compound  symmetry  functional  remark  result
TiB2(0001) (P6/mmm) on top of La2Si2O7(001) (P21/c)  -  ML-r2SCAN+rVV10 with HSE06 band edges  this method failed a lab check  n-type Schottky barrier height 2.66 eV
SiO2–Ru3Sb interface  -  ML-DFT (r2SCAN)  a learned potential made the glass  unrelaxed work of separation 0.09 J/m2
junction between Si0.25Ge0.75 and Si0.65625Ge0.34375 (substrate: Si(001))  -  ML-HSE06 with spin–orbit coupling  this method failed a lab check  VBM of Si0.25Ge0.75 relative to Si0.65625Ge0.34375 0.43 eV
MgSe2  R-3m, No. 166  ML-GW (G0W0 from r2SCAN)  -  predicted energy band gap 1.93 eV